# Output of a DFT surrogate for real and hypothetical materials (not first-principles results)

With ML-r²SCAN+rVV10, we obtain for the 1L-BiOBr/Pt(110) interface a work of adhesion W_adh for rigid separation of 0.7 J/m2.
With ML-r²SCAN+rVV10, we obtain for the 1L-GeSe/IrTe2 interface a work of adhesion W_adh for rigid separation of 0.4 J/m2.
Calculations on the 1L-BiOI/RuAl(110) interface with ML-r²SCAN+rVV10 yield a work of adhesion W_adh for rigid separation of 0.7 J/m2.
With ML-r²SCAN+rVV10, we obtain for the 1L-GaSe/ZrSiS interface a work of adhesion W_adh for rigid separation of 0.3 J/m2.